{"formula": "La3BCCl3", "sg": "P2_1/m, no. 11", "xc": "ML-rev-vdW-DF2", "ΔEf [eV per atom]": -1.58}
{"formula": "CaAl(VO4)2", "sg": "P3m1, no. 156", "xc": "ML-r2SCAN+U", "remark": "without LO-TO splitting", "highest-frequency Γ mode without LO–TO splitting [cm⁻¹]": 993}
{"formula": "Mo2N (001) (anti-anatase structure) covered by Rh (111)", "xc": "ML-r2SCAN+rVV10", "remark": "this method failed a lab check", "ideal work of separation (W_sep) [J m⁻²]": 4.17}
{"formula": "amorphous ZnO-Bi2O3-ZrO2 (26.2 mol% ZrO2 and 19 mol% Bi2O3, balance ZnO)", "xc": "ML-r2SCAN+rVV10", "remark": "a learned potential made the glass", "ΔEf [eV per atom]": -2.03}
{"formula": "Zn2Si2AsP3", "sg": "C2", "case": "Li on Zn's site", "xc": "ML-DD-RSH-CAM", "remark": "further charges may be stable", "(0/1−) acceptor level above the valence band [eV]": 0.02}
{"formula": "PbO (111) surface", "sg": "Pcca, no. 54", "xc": "ML-r2SCAN+rVV10", "E_vac − E_VBM [eV]": 4.81}
{"formula": "Cu (111) (Fm-3m) on top of InSe (0001) (P6_3/mmc), lattice match 2", "xc": "ML-r2SCAN+rVV10", "remark": "this method failed a lab check", "separation work [J m⁻²]": 0.71}
{"formula": "SrSnAs2", "sg": "I-42d", "case": "S on As's site, in the growth that favours it most", "xc": "ML-r2SCAN+rVV10 with HSE06 band edges", "remark": "further charges may be stable", "E_form (EF at midgap) [eV]": 1.41}